Task: estimate the ML-r2SCAN result for N and Cs on each other's sites in Cs4ON10 in C2 (charge: 0).
Answer: energy to exchange two nearby atoms 3.46 eV

Task: estimate the ML-HSE06 result for tetragonal Lu2O5Zr in I-4m2.
Answer: estimated band gap 5.06 eV

Task: estimate the ML-r2SCAN result for AgNb13O33 in C2.
Answer: estimated band gap 1.94 eV

Task: estimate the ML-r2SCAN result for the (10-12) surface of YAuGe in P63/mmc.
Answer: surface energy 1.06 J/m²

Task: estimate the ML-r2SCAN+rVV10 with HSE06 band edges result for Be(0001) in contact with baryte-type BaSO4(001).
Answer: electron barrier 4.63 eV

Q: What does ML-r2SCAN+rVV10 give for monoclinic MnSe4 in P21/c (remark: without LO-TO splitting)?
A: The top optical phonon is 290 cm⁻¹.

Task: estimate the ML-HSE06 result for glassy Ta–Ti–O–N (23 at.% Ta, 9.9 at.% Ti, 47 at.% O and 20.1 at.% N) (remark: a learned potential made the glass).
Answer: estimated gap with tail states 3.11 eV

Task: estimate the ML-HSE06 result for the (11-2) face of monoclinic LiS2Sb in C2/c (from the bulk band edges).
Answer: ionization potential 4.86 eV